# Machine-learning estimates for materials that may not exist (not calculations)

| Formula | Theory | Remark | Schottky barrier Φn [eV] |
|---|---|---|---|
| Sc3In on CdZnTe2(001) | ML-r²SCAN with HSE06 band edges | this method failed a lab check | 0.4 |